Machine-learning estimates, not calculations

Formula & Theory & Remark & Work per unit area to separate the interface into two free surfaces [J/m2] \\
\hline
orthorhombic IrGe (011)/cubic HfMo$_{2}$ (100) & ML-predicted r²SCAN+rVV10 & - & 4.7 \\
cubic Nb (111)/cubic CuAu$_{3}$ (110) & ML-predicted r²SCAN+rVV10 & - & 4.18 \\
tetragonal IrO$_{2}$ (101)/hexagonal Nb$_{2}$GaC (0001) & ML-predicted r²SCAN+rVV10 & - & 5.74 \\
I4/mcm W5Si3(101) on Fm-3m Rb2Se(111) & ML-predicted r²SCAN+rVV10 & this method failed a lab check: work of separation & 0.94 \\
hexagonal NiAs (10$\bar{1}$1)/orthorhombic Y$_{4}$C$_{5}$ (100) & ML-predicted r²SCAN+rVV10 & - & 2.14 \\
tetragonal MoSi$_{2}$ (110)/orthorhombic LaYO$_{3}$ (110) & ML-predicted r²SCAN+rVV10 & this method failed a lab check: work of separation & 1.38 \\
cubic Au (100)/orthorhombic Mo$_{2}$C (101) & ML-predicted r²SCAN+rVV10 & - & 3.13 \\
cubic CrN (100)/tetragonal TaBO$_{4}$ (110) & ML-predicted r²SCAN+rVV10 & - & 1.2 \\
cubic V$_{3}$Si (110)/monoclinic MgV$_{2}$O$_{6}$ (001) & ML-predicted r²SCAN+rVV10 & this method failed a lab check: work of separation & 3.09 \\
orthorhombic GeF$_{2}$ (101)/orthorhombic YCrO$_{3}$ (110) & ML-predicted r²SCAN+rVV10 & - & 1.22 \\
F-43m ZnTe(100) on Fm-3m Xe(100) & ML-predicted r²SCAN+rVV10 & - & 0.18 \\
monoclinic As$_{2}$Te$_{3}$ (001)/rhombohedral Bi$_{2}$Te$_{2}$Se (0001) & ML-predicted r²SCAN+rVV10 & - & 0.29 \\